Surrogate-model predictions

According to ML-predicted r2SCAN+rVV10, a Ba3SnO(100)/Mo(100) stack has a work per unit area to separate the interface into two free surfaces of 2.11 J/m².

According to ML-predicted r2SCAN+rVV10, a NdSe2(100)/GaAs(110) stack has a work per unit area to separate the interface into two free surfaces of 0.52 J/m².

According to ML-predicted r2SCAN+rVV10, a Mo2N(101)/MgAg(110) stack has a work per unit area to separate the interface into two free surfaces of 2.93 J/m².

At the ML-predicted r2SCAN+rVV10 level, a PtIn2(111)/Rh(111) stack shows a work per unit area to separate the interface into two free surfaces of 2.96 J/m².

At the ML-predicted r2SCAN+rVV10 level, a NiTiO3(0001)/tetragonal ZrO2(001) stack shows a work per unit area to separate the interface into two free surfaces of 1.21 J/m².

According to ML-predicted r2SCAN+rVV10, a Nb2C(100)/La3TaO7(110) stack (remark: this method failed a lab check: work of separation) has a work per unit area to separate the interface into two free surfaces of 2.27 J/m².

At the ML-predicted r2SCAN+rVV10 level, a Pt3Sn(111)/TaSi2(10−11) stack (remark: this method has passed no lab check, and failed one on pairs that react) shows a reversible work per unit area to separate the interface into two free surfaces of 3.47 J/m².

At the ML-predicted r2SCAN+rVV10 level, a MgI2(0001)/Na3As(0001) stack shows a work per unit area to separate the interface into two free surfaces of 0.19 J/m².

According to ML-predicted r2SCAN+rVV10, a KNdTe2(0001)/PbI2(0001) [4H polytype] stack has a work per unit area to separate the interface into two free surfaces of 0.24 J/m².

At the ML-predicted r2SCAN+rVV10 level, a cubic La(100)/HfH2(112) stack shows a work per unit area to separate the interface into two free surfaces of 2.24 J/m².

At the ML-predicted r2SCAN+rVV10 level, an Al(100)/tetragonal PbTiO3(100) stack (remark: this method failed a lab check: work of separation) shows a work per unit area to separate the interface into two free surfaces of 1.61 J/m².

According to ML-predicted r2SCAN+rVV10, P63/mmc Ti3AlC2(0001) on Cmcm ScGe(111) has a work per unit area to separate the interface into two free surfaces of 3.24 J/m².

At the ML-predicted r2SCAN+rVV10 level, a ScB12(111)/PrCd(100) stack shows a work per unit area to separate the interface into two free surfaces of 3.96 J/m².

At the ML-predicted r2SCAN+rVV10 level, a MgGeAs2(001)/YCuO2(11-20) stack shows a work per unit area to separate the interface into two free surfaces of 1.62 J/m².

According to ML-predicted r2SCAN+rVV10, a Cs2TeCl6(110)/RbErO2(10-14) stack has a work per unit area to separate the interface into two free surfaces of 0.41 J/m².

At the ML-predicted r2SCAN+rVV10 level, a SiSe2(010)/Li3NbO4(100) stack shows a work per unit area to separate the interface into two free surfaces of 0.27 J/m².